Values estimated by a neural network for known or invented materials.

Calculations on melt-quenched amorphous Te-Sb-Se (28 at.% Sb and 7 at.% Se, balance Te) with ML-HSE06 hybrid DFT (remark: a learned potential made the glass) yield an estimated bandgap without tail states of 1.15 eV.

Calculations on melt-quenched amorphous S-Sb (43 at.% Sb, balance S) with ML-r2SCAN+D3 (remark: a learned potential made the glass) yield an estimated bandgap without tail states of 1.75 eV.

Calculations on melt-quenched amorphous MgSiSrON (21.5 at.% Mg, 16.1 at.% Si, 7.2 at.% Sr, 43.6 at.% O and 11.6 at.% N) with ML-HSE06 hybrid DFT (remark: a learned potential made the glass) yield an estimated band gap including tail states of 3.99 eV.

With ML-HSE06 hybrid DFT, we obtain for melt-quenched amorphous S-Sb (31 at.% Sb, balance S) (remark: a learned potential made the glass) an estimated bandgap without tail states of 1.94 eV.

With ML-HSE06 hybrid DFT, we obtain for melt-quenched amorphous silicon scandium oxide (Si0.83Sc0.17O1.915) (remark: a learned potential made the glass) an estimated band gap including tail states of 5.84 eV.

With ML-HSE06 hybrid DFT, we obtain for amorphous As oxynitride with 38% N (remark: a learned potential made the glass) an estimated band gap including tail states of 3.14 eV.

Calculations on melt-quenched amorphous TaSiScON (15.2 at.% Ta, 12.5 at.% Si, 5.3 at.% Sc, 58.9 at.% O and 8 at.% N) with ML-HSE06 hybrid DFT (remark: a learned potential made the glass) yield an estimated band gap including tail states of 4.14 eV.

Calculations on melt-quenched amorphous Te-Se-Ge (35 at.% Se and 18 at.% Ge, balance Te) with ML-HSE06 hybrid DFT (remark: a learned potential made the glass) yield an estimated bandgap without tail states of 1.61 eV.